Compound  Functional  Remark  CBO (GaAs0.5625P0.4375 relative to Al0.25Ga0.75P) [eV]
Al0.25Ga0.75P/GaAs0.5625P0.4375 on GaP(001)  ML-HSE06 + SOC  this method failed a lab check  0.14